Estimates for ideal, clean interfaces

Nb4AlC3(0001) (P6_3/mmc) grown on NaCl(100) (Fm-3m) by ML-predicted r2SCAN+rVV10 (remark: this method failed a lab check: work of separation) -> work of separation W_sep 0.4 J/m²
C2/c Cu6Sn5(100) on Fm-3m BaTe(100) by ML-predicted r2SCAN+rVV10 (remark: this method failed a lab check: work of separation) -> work of separation W_sep 0.8 J/m²
Pd3Sn(100) (Pm-3m) grown on V2GaC(0001) (P6_3/mmc) by ML-predicted r2SCAN+rVV10 -> work of separation W_sep 4.7 J/m²
Cu2S(101) (P4_32_12) grown on Sr3Ti2O7(001) (I4/mmm) by ML-predicted r2SCAN+rVV10 -> work of separation W_sep 0.8 J/m²
Rh2P(110) (Fm-3m) grown on ZrRu(111) (Pm-3m) by ML-predicted r2SCAN+rVV10 -> work of separation W_sep 4 J/m²
interface between Y(0001) and ScB2(10−11) (aluminium diboride structure) by ML-predicted r2SCAN+rVV10 (remark: this method has passed no lab check, and failed one on pairs that react) -> work of separation W_sep 2.7 J/m²
FeNi(001) (P4/mmm) grown on LaPb3(111) (Pm-3m) by ML-predicted r2SCAN+rVV10 -> work of separation W_sep 2.1 J/m²
V3S(100) (I-42m) grown on ZnF2(110) (P4_2/mnm) by ML-predicted r2SCAN+rVV10 (remark: this method failed a lab check: work of separation) -> work of separation W_sep 1.6 J/m²
Ir2P(110) (Fm-3m) grown on TmIn3(100) (Pm-3m) by ML-predicted r2SCAN+rVV10 -> work of separation W_sep 3.1 J/m²
Fe2B(001) (I4/mcm) grown on TiSi2(021) (Cmcm) by ML-predicted r2SCAN+rVV10 -> work of separation W_sep 4 J/m²
Im-3m V(100) on I4/mmm Y2BiO2(103) by ML-predicted r2SCAN+rVV10 -> work of separation W_sep 2.2 J/m²
R-3c Ga2O3(10-11) on R-3m RbYS2(0001) by ML-predicted r2SCAN+rVV10 -> work of separation W_sep 0.5 J/m²